However they are worded, all statements below give machine-learned estimates of the named method's results, not calculations or measurements. Some random noise has been added.

Result for a Sb–Mg defect pair (SbTe–MgCd) in zinc-blende CdTe, ML-predicted HSE06 level, binding energy (neutral defects, > 0 is attractive): 0.4 eV.
Using ML-predicted r2SCAN+rVV10, we find that the film-substrate work of separation (including relaxation, with the impurity remaining on the surface where it is more stable) for sodium (110) bonded to C54-structured titanium disilicide (001) with 13.3 atoms of oxygen per square nanometre in between (remark: this method has passed no lab check, and failed one on pairs that react) is about 1.28 J m⁻².
Note that the ML-predicted r2SCAN segregation energy (final minus initial energy as the dopant leaves the semiconductor interior for the best interface site) for an interstitial tungsten atom placed at the cadmium-on-silicon (110) interface (remark: an idealized interface) is about -1.2 eV.
Within the ML-predicted r2SCAN+rVV10 approximation, the relaxed work of separation (cost per unit area of detaching the film, with the impurity on the more favourable face) for rhodium (001) on tin dioxide (110) with a sheet density of 2.3e14 silicon atoms per cm² between them (remark: this method failed a lab check: a work of adhesion's change between two substrates) takes the value 1.6 J m⁻².
Method: ML-predicted r2SCAN; property: segregation energy; structure: one sulfur atom in place of a host Ge atom at the interface between tantalum disilicide and germanium (111) (remark: an idealized interface); value: about -2.5 eV.
The entry for Se on P's site next to interstitial Mo in zinc-blende InP (F-43m) records the ML-predicted HSE06 association energy for neutral pair from neutral constituents (> 0 is attractive) as 0.1 eV.
Next is the barium (110)/N-ended Ti$_3$AlN (001) interface after the addition of carbon at 9.6 atoms per nm² (remark: not checked against measurements), where ML-predicted r2SCAN puts the work of separation (relaxed, with the impurity staying on whichever surface gives the lower energy) at 2.20 J m⁻².
When a complex of Sr substituting for Hf and Co substituting for Hf in monoclinic HfO₂ (P2₁/c) is treated with ML-predicted HSE06, the E_bind (positive if bound) for neutral pair from neutral constituents is -0.2 eV.
[ML-predicted r2SCAN] The dopant segregation energy (positive if the dopant prefers the semiconductor interior to every interface site) for oxygen at an interstitial site located at the SiGe (001)/yttrium boundary (remark: an idealized interface) is -4.17 eV.
The segregation energy (minimum dopant energy over interface sites minus its energy within the semiconductor) for the niobium interstitial at the boundary between silicon (111) and a film of tungsten carbide (remark: an idealized interface), according to ML-predicted r2SCAN, is -2.44 eV.
What does ML-predicted r2SCAN give for the relaxed film-substrate work of separation of tin (100) bonded to tungsten carbide-structured tantalum nitride (10$\bar{1}$0) with boron at a coverage of 3/4 ML in between (remark: not checked against measurements)? about 1.2 J m⁻².
The predicted film-substrate work of separation (including relaxation, with the impurity remaining on the surface where it is more stable) for a layer of cobalt aluminide (110) on a substrate of Ta-ended tungsten carbide-structured tantalum nitride (10$\bar{1}$1) with 7.8 atoms of nitrogen per square nanometre sandwiched between them (remark: this method has passed no lab check, and failed one on pairs that react), using ML-predicted r2SCAN+rVV10, is about 3.5 J m⁻².
Using ML-predicted HSE06, we find that the binding energy of the complex for neutral pair from neutral constituents (energy released on pairing) for a complex of a substitutional vanadium atom and a cobalt interstitial in Si (elemental silicon) is 1.5 eV.
For interstitial lithium at an interface site in the tantalum digermanide/silicon (001) stack (remark: an idealized interface), the minimum segregation energy (interface minus semiconductor interior, at the most favourable site) expected from ML-predicted r2SCAN is -0.40 eV.
Within ML-predicted r2SCAN, the work of separation for molybdenum (110) on titanium nitride (110) with 4.6e14 oxygen atoms per square centimetre where the two meet (remark: not checked against measurements) comes to 2.00 J m⁻².
